Machine-learning estimates for possibly hypothetical materials.

KTaxSb1−xO3 (x = 0.75)/CaZrO3 heterojunction grown on Ba0.5Pb0.5SnO3(001) by an ML model of a dielectric-dependent hybrid with spin–orbit coupling (remark: this method failed a lab check) -> VBO (KTa0.75Sb0.25O3 − CaZrO3) 0.25 eV
LaGaO3/LaAlO3 heterojunction grown on LaScO3(001) by an ML model of a dielectric-dependent hybrid with spin–orbit coupling (remark: this method failed a lab check) -> VBO (LaGaO3 − LaAlO3) -0.12 eV